Estimated by a model fitted to DFT

When TiGa3(112) on a sodium magnesium fluoride (010) substrate is calculated with estimated r²SCAN+rVV10 (remark: this method failed a lab check: work of separation), the interface separation energy is 0.76 J/m².
We ran estimated r²SCAN+rVV10 on I4/mcm Ta2B(001) on Fd-3m ZnCr2O4(100) (remark: this method failed a lab check: work of separation) and found that its interface separation energy is 4.41 J/m².
When zirconium dihydride (101) on a copper dialuminide (101) substrate is calculated with estimated r²SCAN+rVV10, the interface separation energy is 2.09 J/m².
We ran estimated r²SCAN+rVV10 on platinum(111) on a lead fluoride (110) substrate (remark: this method failed a lab check: work of separation) and found that its interface separation energy is 0.64 J/m².
When terbium arsenate (100) on an indium arsenide (110) substrate is calculated with estimated r²SCAN+rVV10, the interface separation energy is 0.55 J/m².
When P-4m2 AlInP2(001) [zincblende (100)] on Pbca ZnSb(100) is calculated with estimated r²SCAN+rVV10, the interface separation energy is 1.07 J/m².
We ran estimated r²SCAN+rVV10 on P-3m1 Sc2C(10-10) on F-43m GaP(100) (remark: this method failed a lab check: work of separation) and found that its interface separation energy is 2.95 J/m².
We ran estimated r²SCAN+rVV10 on ScPt3(111) on a molybdenum phosphide (0001) substrate and found that its interface separation energy is 4.58 J/m².